Crystal & Space group & Case & Method & Remark & Transition level above valence band (+1/0) [eV] \\
\hline
Dy3CuGeSe7 & P63 & vanadium atom occupying a Cu lattice site & ML-r2SCAN with HSE06 band edges & further charges may be stable; 4f levels left out & 1.69 \\